Estimated by a model fitted to DFT

Calculations on the As_Co-V_Co pair in Co (space group P63/mmc) (hcp) with surrogate r2SCAN yield a migration energy of 0.8 eV.